Surrogate-model predictions

[ML-predicted r2SCAN] SiC, Mg interstitial in the +2 charge state, 4H: migration enthalpy = 2.41 eV
[ML-HSE06] ZrSiO4 in I41/amd, diffusing N interstitials carrying total charge +1, zircon-type: energy barrier for diffusion (excluding formation) = 2.16 eV
[estimated HSE06] WS2, Cr(i) in charge state +1, bulk 2H: long-range migration barrier = 0.87 eV
[ML-r2SCAN] zinc-blende ZnSe, Sc_Zn with a neighbouring V_Zn carrying total charge -1: hopping barrier for long-range diffusion = 1.44 eV
[ML-HSE06] wurtzite GaN, Zr interstitial with charge 0: long-range migration barrier = 1.71 eV
[ML-predicted r2SCAN] ZrO2 in P42/nmc, diffusing Y interstitials [+3], tetragonal: hopping barrier for long-range diffusion = 2.45 eV
[ML-HSE06] Si in Fd-3m, Sb on Si moving with a neighbouring V_Si with charge 0, diamond-cubic: migration barrier = 1.28 eV
[surrogate r2SCAN] HfO2 in Pca21, C substituting O and migrating via a O vacancy in the +2 charge state, polar orthorhombic: migration barrier = 1.46 eV
[ML-estimated HSE06] GeO2 in P3121, S migration by the interstitial mechanism, α-quartz, charge -2: migration barrier = 0.49 eV
[estimated r2SCAN] BeO, Fe interstitial with charge +3, wurtzite: migration enthalpy = 1.55 eV
[surrogate r2SCAN] Ga2O3, Fe interstitial with charge 0, β-phase: kinetic barrier to long-range diffusion = 0.18 eV
[estimated r2SCAN] zinc-blende ZnTe, interstitial Re with charge 0: rate-limiting migration barrier = 1.03 eV
[estimated r2SCAN] zinc-blende BAs, B-site Ti with an adjacent B vacancy carrying total charge 0: hopping barrier for long-range diffusion = 3.87 eV
[estimated HSE06] LaAlO3 in R-3c, Ga migration by the interstitial mechanism, rhombohedral, charge +1: migration enthalpy = 1.02 eV
[ML-r2SCAN] Al2O3, Se(O) diffusing via V(O) [+2], corundum: hopping barrier for long-range diffusion = 2.63 eV
[estimated r2SCAN] ZnS in F-43m, substitutional N on the S sublattice diffusing with a S vacancy in the +1 charge state, zinc-blende: migration barrier = 2.04 eV
[ML-predicted HSE06] AlAs, As-site S with an adjacent As vacancy [-1], zinc-blende: rate-limiting migration barrier = 2.64 eV
[ML-DFT (r2SCAN)] orthorhombic disilicon dinitride oxide, interstitial vanadium diffusion, q=+3: migration barrier = 0.88 eV
[estimated r2SCAN] SnO in P4/nmm, N on interstitial sites, q = -3, tetragonal: migration barrier = 1.24 eV
[surrogate r2SCAN] NiSi2, F_Ni–V_Ni pair, fluorite-type: long-range migration barrier = 2.89 eV
[ML-predicted r2SCAN] rhombohedral YOF, Sb_i, q = +3: migration barrier = 1.94 eV
[estimated HSE06] Y3Al5O12 in Ia-3d, vacancy-mediated carbon diffusion, garnet, on O's site, paired with a vacancy of O, charge +2: kinetic barrier to long-range diffusion = 1.86 eV
[surrogate r2SCAN] ZnO, interstitial Co atom in the 0 charge state, wurtzite: diffusion barrier = 0.43 eV
[ML-predicted HSE06] anatase TiO2, W interstitial in the +2 charge state: energy barrier for diffusion (excluding formation) = 1.9 eV
[ML-HSE06] Cu2O, Pd interstitial carrying total charge +3, cuprite: migration energy = 0.82 eV
[surrogate r2SCAN] GaP, S(i) with charge -2, zinc-blende: migration barrier = 1.14 eV
[ML-r2SCAN] bulk 2H-WSe2, As_i carrying total charge -1: hopping barrier for long-range diffusion = 1.12 eV
[ML-r2SCAN] In2O3 in Ia-3, Ta(i) carrying total charge +2, bixbyite: kinetic barrier to long-range diffusion = 1.65 eV
[ML-predicted r2SCAN] MgO, Na_int carrying total charge +1, rock-salt: kinetic barrier to long-range diffusion = 1.17 eV
[ML-r2SCAN] InGaZnO4 in P2/m, B migration by the interstitial mechanism, ordered crystalline, charge -1: diffusion barrier = 1.57 eV
[surrogate r2SCAN] BN, Br in interstitial configuration with charge -1, zinc-blende: activation energy for migration = 2.54 eV
[ML-predicted r2SCAN] fluorite CaF2, S interstitial with charge 0: migration energy = 0.64 eV